Estimates, from a fitted model

Columns: ML-estimated formation enthalpy [eV per atom]; ML-estimated modulus of compression [GPa]
Rb3AsP3Rh3O16 = -2.0, 77
Ni6Ge5 = -0.31, 154
RhTl3 = -0.07, 58
K4Mg3H10 = -0.35, 31.6
Ba(GaO2)2 = -2.6, 82
K2NdAgCl6 = -2.1, 24.4
O7Pd2Tm2 = -2.2, 207
cesium selenide = -1.3, 13.8
LiPrF4 = -4.0, 78
YZn0.05Cu0.95O2.968 = -2.4, 143
B12Ru = -0.14, 238
SrPt = -0.76, 65
Y3GeBi3O11 = -2.5, 106
KC3 = 0.11, 26.6
LaV13 = 0.02, 135
RbCl3 = -1.2, 10.1
Au2Fe3Si (No. 194) = -0.04, 160
CeH0.7Ni4.3 = -0.36, 145
NaDyCl4 = -2.4, 23.6
Se2C2 = 0.64, 6.6
CsCoSn3F16 = -2.6, 25.5
Au9Cl2 = -0.05, 89
Hf0.2Zr0.8O2 (No. 225) = -3.8, 196
scandium iodide = -1.4, 13.9
thallium(III) sulfide = -0.24, 23.9
niobium tribromide = -1.1, 21.4
Rb2CuBr4 = -1.4, 14.6
Sc2Al3Br15 = -1.6, 10.7
CaZr2C = -0.51, 77
Nd2GdN3 = -1.7, 150
ordered Ca0.25Sr0.75H2 = -0.60, 42.1
Ce4PdO7 = -3.4, 131